In place of calculations or measurements, all entries below give a machine-learned model's estimate of what the named method would yield. Some random noise has been added.

Density functional theory with estimated HSE06 puts the binding energy (cost of moving the two defects far apart, all species neutral) for a complex of the Br-on-Si substitution and N on the Si sublattice at nearest-neighbour separation in silicon at 3.01 eV.
The entry for a single Ge2V defect in Si (Fd-3m) after capturing Pd at an interstitial site records the estimated HSE06 capture energy (drop in energy on adding one neutral interstitial to the neutral cluster) as about 4.0 eV.
The estimated r2SCAN+rVV10 number for the work of separation after relaxation of Pt(001) bonded to NaTaO3(120) (orthorhombic perovskite structure) with H at a coverage of 0.80 ML in between (remark: this method failed a lab check: a work of adhesion's change between two substrates) is about 0.4 J/m2.
[estimated r2SCAN] The relaxed work of adhesion for Cu(111) deposited over O at a coverage of 0.21 ML on Fe2P-type Pd2Si(0001) (remark: not checked against measurements) is 1.8 J/m2.
The short answer is that the estimated HSE06 neutral-pair binding energy for one Sb atom in place of a host B atom and Mg on the B sublattice side by side in bulk hexagonal BN is about 4.63 eV.
Based on estimated HSE06, the neutral binding energy (referenced to the two isolated neutral defects, positive if pairing is favoured) for an interstitial Pt atom next to an extra Ru atom between lattice sites in germanium is estimated at about 1.1 eV.
